Surrogate-model predictions

With estimated HSE06, we obtain for Be on Hf's site next to Se on O's site in monoclinic HfO2 (space group P21/c) an E_bind for Fermi level at the host's own trapped hole's level (positive = bound) of 3.45 eV. With ML-HSE06, we obtain for the Cl-P pair (Cl_Te–P_Te) in zinc-blende cadmium telluride (space group F-43m, no. 216) an E_bind for Cl_Te^{•} + P_Te′ ⇌ (Cl_Te-P_Te)^{×} (positive = bound) of 0.37 eV. Calculations on the Li-vacancy pair (Li_In–V_In) in bixbyite indium oxide (space group Ia-3, no. 206) with ML-predicted HSE06 yield an E_bind for EF = Ev + Eg/2 (positive = bound) of 1.33 eV. With ML-estimated HSE06, we obtain for Al on Zn's site next to B on Zn's site in zinc-blende ZnSe (space group F-43m) an E_bind for p-type limit, EF = Ev (positive = bound) of -0.23 eV.